Machine-learning estimates, not calculations

layered boron nitride-structured BN(0001) with a TiAl(101) overlayer was studied in surrogate r2SCAN+rVV10 (remark: this method failed its lab check), where its work of separation equals 0.29 J/m2.
orthorhombic AuSn4(010)/cubic LaSn3(110) was studied in surrogate r2SCAN+rVV10, where its work of separation equals 1.11 J/m2.
Within surrogate r2SCAN+rVV10, hexagonal Lu(10-11)/cubic YH2(111) is found to have a work of separation of 1.94 J/m2.
Within surrogate r2SCAN+rVV10, orthorhombic ZrSi2(021)/hexagonal Ru(10-10) is found to have a work of separation of 4.6 J/m2.
Within surrogate r2SCAN+rVV10, orthorhombic ZrSi(010)/rhombohedral SrCN2(11-20) (remark: this method failed a lab check: work of separation) is found to have a work of separation of 0.67 J/m2.
tetragonal Nb3B2(100)/orthorhombic IrSi(010) was studied in surrogate r2SCAN+rVV10, where its work of separation equals 4.63 J/m2.
cubic Mo3Al2C(100)/cubic SrMg(100) was studied in surrogate r2SCAN+rVV10, where its work of separation equals 2.71 J/m2.
Within surrogate r2SCAN+rVV10, monoclinic Sr2Ru3O10(100)/hexagonal MoSe2(0001) (remark: this method failed a lab check: work of separation) is found to have a work of separation of 0.39 J/m2.
Within surrogate r2SCAN+rVV10, hexagonal V2AlC(0001)/cubic TiPtGe(100) (remark: this method failed a lab check: work of separation) is found to have a work of separation of 4.1 J/m2.
Within surrogate r2SCAN+rVV10, Fm-3m ThN(100) on Fm-3m CoSi2(110) is found to have a work of separation of 2.7 J/m2.
Within surrogate r2SCAN+rVV10, hexagonal Tl(10-10)/cubic Au(111) is found to have a work of separation of 1.51 J/m2.
Cmcm Pd3Te2(110) on Pmmn CuTe(001) was studied in surrogate r2SCAN+rVV10, where its work of separation equals 0.55 J/m2.
Within surrogate r2SCAN+rVV10, cubic Li(100)/trigonal MgAl2C2(0001) (remark: this method failed a lab check: work of separation) is found to have a work of separation of 1.08 J/m2.
Within surrogate r2SCAN+rVV10, cubic LaPt2(100)/cubic GaP(110) (remark: this method failed a lab check: work of separation) is found to have a work of separation of 1.92 J/m2.
Within surrogate r2SCAN+rVV10, tetragonal Ta5Ge3(110)/cubic YNi2(110) is found to have a work of separation of 4.32 J/m2.
Fm-3m Al(111) on R-3c Cr2O3(0001) was studied in surrogate r2SCAN+rVV10 (remark: this method failed a lab check: work of separation), where its work of separation equals 2.75 J/m2.
Fm-3m Cu(111) on Pbcn V2C(010) was studied in surrogate r2SCAN+rVV10, where its work of separation equals 3.64 J/m2.
tetragonal AlInAs2(112) [zincblende (110)]/cubic MgAl2O4(100) was studied in surrogate r2SCAN+rVV10, where its work of separation equals 1.91 J/m2.
Within surrogate r2SCAN+rVV10, cubic TiRe(100)/orthorhombic Cu3Sn(001) is found to have a work of separation of 3.43 J/m2.
Within surrogate r2SCAN+rVV10, P63/mmc CuS(0001) on I4/mmm La2BiO2(101) is found to have a work of separation of 1.6 J/m2.
Within surrogate r2SCAN+rVV10, cubic Sc3InN(110)/tetragonal Sm2O2Te(103) (remark: this method failed a lab check: work of separation) is found to have a work of separation of 1.73 J/m2.
Within surrogate r2SCAN+rVV10, Fd-3m SrPd2(100) on P6/mmm YCu5(10-10) is found to have a work of separation of 2.54 J/m2.
Si-terminated Mo5Si3(110) with a Zr(0001) overlayer was studied in surrogate r2SCAN+rVV10 (remark: this method has passed no lab check, and failed one on pairs that react), where its work of separation equals 3.71 J/m2.
Within surrogate r2SCAN+rVV10, orthorhombic Pd3Te2(110)/tetragonal Ba2ZnN2(101) (remark: this method failed a lab check: work of separation) is found to have a work of separation of 1.24 J/m2.
cubic MgPd(110)/hexagonal La(0001) was studied in surrogate r2SCAN+rVV10, where its work of separation equals 2.12 J/m2.
Within surrogate r2SCAN+rVV10, cubic Fe(111)/monoclinic GdTaO4(010) (remark: this method failed a lab check: work of separation) is found to have a work of separation of 1.52 J/m2.
Within surrogate r2SCAN+rVV10, tetragonal TaNi2(112)/tetragonal AgInTe2(001) (remark: this method failed a lab check: work of separation) is found to have a work of separation of 2.91 J/m2.
Within surrogate r2SCAN+rVV10, orthorhombic PtGe2(110)/tetragonal SrHBr(001) (remark: this method failed a lab check: work of separation) is found to have a work of separation of 0.27 J/m2.
Fm-3m Au(111) on Fm-3m Al(100) was studied in surrogate r2SCAN+rVV10, where its work of separation equals 2.48 J/m2.
orthorhombic Ru2Si(100)/rhombohedral SbI3(01-12) was studied in surrogate r2SCAN+rVV10 (remark: this method failed a lab check: work of separation), where its work of separation equals 2.53 J/m2.
Within surrogate r2SCAN+rVV10, I4/mcm Mo5Ge3(110) on P21/m TaSe3(001) is found to have a work of separation of 2.05 J/m2.
Within surrogate r2SCAN+rVV10, cubic Sr3SnO(100)/orthorhombic Ca2Si(011) (remark: this method failed a lab check: work of separation) is found to have a work of separation of 1.05 J/m2.